Neural-network predictions for possibly hypothetical materials (not simulated directly):

1. Cu(111)/monolayer ZrNCl junction: ML-r2SCAN+rVV10 unrelaxed work of adhesion 0.4 J/m2
2. BeHf<sub>3</sub>Li<sub>2</sub>F<sub>16</sub> (R-3): ML-HSE06 estimated bandgap 9.6 eV
3. Gd<sub>2</sub>H<sub>2</sub>RuBr<sub>5</sub>Cl<sub>3</sub> (P1): ML-r2SCAN+rVV10 m<sub>e</sub>* 19 m₀
4. Cs3Rb3Zn2TePb3S10 (P-1): ML-r2SCAN ε<sub>s</sub> 10